Rough figures, taken from calculations and perturbed at random.

Within the approximate r²SCAN approximation, the association energy (positive if bound) for (B_Ge-C_Si)′ from B_Ge′ + C_Si^× for B on Ge's site next to C on Si's site in zinc-blende SiGe (F-43m, an ordered alloy) (remark: B_Ge–C_Si(-1) can rearrange into a lower defect; C_Si(0) can rearrange into a lower defect) takes the value about -0.63 eV.
Approximate r²SCAN puts the metastable (-1/-2) double acceptor level above the valence band for a Mg-for-Hf substitution paired with a Sc-for-Hf substitution in monoclinic HfO2 at about 0.5 eV.
Method: approximate r2SCAN+rVV10 with HSE06 band edges; property: valence band step from arsenene to SnSe; structure: an arsenene/SnSe van der Waals heterostructure (remark: this method failed a lab check: barrier for holes); value: 1.32 eV.
The approximate r2SCAN+rVV10 with HSE06 band edges result for the valence band step from PtSe2 to ZrSe3 of a PtSe2/ZrSe3 van der Waals heterostructure (remark: this method failed a lab check: barrier for holes) is about 0.11 eV.
Within approximate HSE, the energy of segregation to the interface from within AlN for Mn in place of Al or Ga at the interface of AlN on GaN(0001) (2.85×10¹⁴ per cm²) (remark: a nearly equal site gives another shift) comes to 0.04 eV.
The approximate r²SCAN energy of the lowest-lying structure found with net charge +4 and pair distance 4.55 Å, referenced to the closest pair for a vacancy of O next to a vacancy of O in cubic Y2O3 (Ia-3) is 0.6 eV.
The approximate HSE prediction for the association energy (positive if bound) for neutral pair from neutral constituents of a B-vacancy complex in Ge is about 0.00 eV.
At the approximate HSE level, the energy of segregation to the interface from within In0.5Al0.5P for Be in place of Al, Ga or In at the interface of In0.5Al0.5P on In0.5Ga0.5P(001) (1.55×10¹⁴ per cm²) is -0.1 eV.
Modelling a Sn-for-Si substitution paired with an interstitial F atom in alpha-quartz SiO2 (remark: Sn_Si–F_i can rearrange into a lower defect; F_i can rearrange into a lower defect) with approximate HSE, one finds that the association energy (positive if bound) for neutral pair from neutral constituents is about 0.73 eV.
Result for substitutional Si on the Ga or In site at the In0.5Ga0.5P/GaAs(001) heterointerface (1.56·10¹⁴ at./cm²), approximate r²SCAN level, energy of segregation to the interface from within In0.5Ga0.5P: about 0.14 eV.
For reference, the approximate r²SCAN association energy (positive if bound) for (P_Si-V_O)^• from P_Si^• + V_O^× for P on Si's site next to a vacancy of O in α-quartz SiO2 (P3221) is about 0.95 eV.
As for In substituting for Ge or Si at the interface of Ge grown on Si0.25Ge0.75(001) (1.59·10¹⁴ at./cm²) (remark: the alloy is an ordered stand-in), the E_rel (replacing Ge, Si0.25Ge0.75 atomic layer 3, ref. main interface site) with approximate r²SCAN comes out at about 0.1 eV.
For a system consisting of a P-for-Si substitution paired with a Ti-for-Hf substitution in zircon-type HfSiO4, the approximate HSE (-2/-3) triple acceptor level above the valence band is about 6.2 eV.
